CuZn(110) on CaTiO3(100) (orthorhombic perovskite structure); ML-r2SCAN+rVV10 (remark: this method failed a lab check); separation work 0.84 J m⁻²
La2Pd2Pt [Immm], Pd migration by the interstitial mechanism, path: the easiest; ML-r2SCAN on a learned potential's paths; migration energy 0.48 eV
trigonal ReRb3O5 [P3121]; ML-r2SCAN and HSE06; static dielectric constant 8.0
cubic SnFe4Ge12 [Im-3]; ML-r2SCAN meta-GGA; E_f 0.17 eV/atom
rhenium(0001)/lanthanum phosphate (010) (monazite structure); ML-r2SCAN+rVV10 with HSE06 band edges; Schottky barrier height for electrons 3.40 eV
tetragonal Ga4SrAs4Se [I-4]; ML-HSE06 hybrid DFT; estimated electronic band gap 1.15 eV
orthorhombic CrRbSiO4(210) [Pnma]; ML-r2SCAN meta-GGA; specific surface energy 0.94 J m⁻²
Hf3Rh5/4H-SiC(000-1) metal-semiconductor junction; ML-r2SCAN with HSE06 band edges (remark: this method failed a lab check); Schottky barrier height for electrons 1.27 eV